Zn3TeSe2 (Pma2) was studied in ML-r2SCAN meta-GGA, where its high-frequency dielectric constant ε_∞ (r2SCAN) equals 6.85. Zr4Cd2N (Fd-3m) was studied in ML-r2SCAN+rVV10, where its elastic shear modulus equals 52 GPa.